Estimates for ideal, clean interfaces

film of cubic ZrO$_{2}$(111) on ZnSnSb$_{2}$(101); surrogate r²SCAN+rVV10; work of separation per unit area: 0.5 J m-2
film of CoSi$_{2}$(110) on BaSnO$_{3}$(100); surrogate r²SCAN+rVV10 (remark: this method failed a lab check: work of separation); work of separation per unit area: 1.81 J m-2
Pd(001) on Si3N4(10−10) (β-silicon nitride structure); surrogate r²SCAN+rVV10 (remark: this method failed its lab check); interface separation energy: 2.58 J m-2
film of Ni$_{3}$Si(100) on Tl(10-10); surrogate r²SCAN+rVV10; work of separation per unit area: 2.43 J m-2
ThP(100)/Cu2ZnGeS4(001); surrogate r²SCAN+rVV10 (remark: this method failed a lab check: work of separation); work of separation per unit area: 1.15 J m-2
film of MoP(0001) on Na$_{2}$HgO$_{2}$(001); surrogate r²SCAN+rVV10 (remark: this method failed a lab check: work of separation); work of separation per unit area: 2.92 J m-2
film of CuAl$_{2}$(110) on Os(0001); surrogate r²SCAN+rVV10; work of separation per unit area: 4.62 J m-2
HfSi$_{2}$(111) (C49 structure) with an In(101) overlayer; surrogate r²SCAN+rVV10 (remark: this method has passed no lab check, and failed one on pairs that react); interface separation energy: 1.39 J m-2
film of TlCl(110) on BAsO$_{4}$(100); surrogate r²SCAN+rVV10; work of separation per unit area: 0.23 J m-2
Ce(111) on B-ended Ta2B(001) (CuAl2 structure); surrogate r²SCAN+rVV10 (remark: this method has passed no lab check, and failed one on pairs that react); interface separation energy: 3.47 J m-2
film of YZn(100) on InTaO$_{4}$(010); surrogate r²SCAN+rVV10 (remark: this method failed a lab check: work of separation); work of separation per unit area: 3.2 J m-2
C(111) (diamond structure) with a K(110) overlayer; surrogate r²SCAN+rVV10 (remark: this method failed its lab check); interface separation energy: 0.77 J m-2
R-3m RbTbSe2(10-14) on P-4m2 InGaSb2(100) [zincblende (110)]; surrogate r²SCAN+rVV10; work of separation per unit area: 0.39 J m-2
P63/mcm Sc5Si3(0001) on Pm-3m CoGa(111); surrogate r²SCAN+rVV10; work of separation per unit area: 3.82 J m-2
P213 RuSi(110) on C2/m ZnV2O6(001); surrogate r²SCAN+rVV10; work of separation per unit area: 1.41 J m-2
film of Cu$_{2}$GeTe$_{3}$(121) on Hf$_{2}$Te(100); surrogate r²SCAN+rVV10; work of separation per unit area: 1.46 J m-2